Calculated results with some random noise added

Calculations on B at the C position neighboring N at the C position (B_C–N_C) in 4H-silicon carbide with approximate HSE06 hybrid DFT yield a binding energy (positive if they attract) (Fermi level at the conduction band's bottom) of 0.24 eV.

With approximate HSE06 hybrid DFT, we obtain for Al at the Hf position neighboring F at the O position (Al_Hf–F_O) in polar orthorhombic hafnia [Pca21] a transition level above valence band (0/-2) of 5.23 eV.